ML-DFT-r2SCAN gives rhombohedral Fr7H6AuCl3N2 (space group R3, no. 146) a r2SCAN gap without SOC of 2.35 eV.
ML-DFT-r2SCAN gives monoclinic Cs2VSe2Te (space group C2/m, no. 12) a r2SCAN gap without SOC of 0.92 eV.
ML-DFT-r2SCAN predicts that tetragonal SrLaS2F (space group P4/nmm, no. 129) has a r2SCAN gap without SOC of 0.93 eV.
ML-DFT-r2SCAN predicts that orthorhombic Ag2SiSeTe2 (space group Cmc2_1, no. 36) has a r2SCAN gap without SOC of 0.76 eV.
ML-DFT-r2SCAN gives rhombohedral SrTiBr6 (space group R3, no. 146) a r2SCAN gap without SOC of 1.82 eV.
ML-DFT-r2SCAN gives monoclinic C2H4NaN5O5 (space group Cc, no. 9) a r2SCAN gap without SOC of 3.38 eV.
ML-DFT-r2SCAN predicts that monoclinic Ca3B2Te6 (space group C2/m, no. 12) has a r2SCAN gap without SOC of 1.10 eV.
ML-DFT-r2SCAN gives tetragonal BaYF5 (space group I-4, no. 82) a r2SCAN gap without SOC of 8.00 eV.